Estimates for ideal, clean interfaces

Calculations on Cmcm ZrGe2(010) on a P-3m1 PtSe2(0001) substrate with estimated r2SCAN+rVV10 yield a work of separation of 1.36 J/m².
With estimated r2SCAN+rVV10, we obtain for Pm-3m LaAlO3(100) on R-3c PrAlO3(01-12) a work of separation of 2.35 J/m².
With estimated r2SCAN+rVV10, we obtain for Im-3m Na(110) on a Pm-3n Mo3Si(110) substrate a work of separation of 1.51 J/m².
With estimated r2SCAN+rVV10, we obtain for Fd-3m ZnGa2O4(100) on a Pca21 PtGeSe(010) substrate a work of separation of 1.32 J/m².
Calculations on Pm-3m LaCd(100) on P-3m1 CaMg2Bi2(0001) with estimated r2SCAN+rVV10 (remark: this method failed a lab check: work of separation) yield a work of separation of 1.39 J/m².
With estimated r2SCAN+rVV10, we obtain for P42/n Zr3Ge(100) on a Fm-3m Ir(100) substrate a work of separation of 5.59 J/m².
Calculations on Pm-3m FeNi3(111) on a Fm-3m BaF2(110) substrate with estimated r2SCAN+rVV10 (remark: this method failed a lab check: work of separation) yield a work of separation of 0.6 J/m².
Calculations on Pm-3m MgAg(100) on a P63/mmc Sr(10-11) substrate with estimated r2SCAN+rVV10 yield a work of separation of 1.53 J/m².
With estimated r2SCAN+rVV10, we obtain for Fm-3m RbI(100) on a P63/mmc Li3P(0001) substrate a work of separation of 0.27 J/m².
Calculations on P21/m Pt6Si5(001) on a Fd-3m Bi2Ir2O7(111) substrate with estimated r2SCAN+rVV10 yield a work of separation of 2.82 J/m².
With estimated r2SCAN+rVV10, we obtain for R-3m Bi2Te3(0001) on P21/m ZrSe3(001) a work of separation of 0.29 J/m².
Calculations on P2/c ScTaO4(110) on a F-43m BN(110) substrate with estimated r2SCAN+rVV10 yield a work of separation of 1.75 J/m².